{"formula": "Bi2 S4 Sb2 Te1", "sg": "P-3m1", "xc": "ML-HSE06+D3", "predicted band gap [eV]": 0.6}
{"formula": "Ba₂CoRu₂O₇ (barium cobalt ruthenium oxide)", "sg": "P-42₁m", "xc": "ML-DFT-HSE06", "predicted band gap [eV]": 1.6}
{"formula": "silicon nitride imide (Si₂N₃H)", "sg": "Cmc2₁", "xc": "ML-G0W0 with spin-orbit coupling", "predicted band gap [eV]": 7.5}
{"formula": "Ge1 Te3 Ti1", "sg": "R3m", "xc": "ML-DFT-HSE06", "predicted band gap [eV]": 0.0}